{"formula": "trigonal La₂O₃(0001)/tetragonal CdZnTe₂(100) [zincblende (110)], coincidence cell 2", "xc": "ML-r2SCAN+rVV10", "remark": "this method failed a lab check", "work of separation [J/m2]": 0.47}
{"formula": "Pm-3m TiIr3(110) on Fm-3m Cu(100)", "xc": "ML-r2SCAN+rVV10", "remark": "this method failed a lab check", "work of separation [J/m2]": 3.97}